Estimates from a network trained on simulations for materials that may not exist.

We ran ML-DFT (r2SCAN) on tetragonal O20PrRh3Ru4Zn6 (space group I4/mmm) and found that its rigidity modulus is 74 GPa.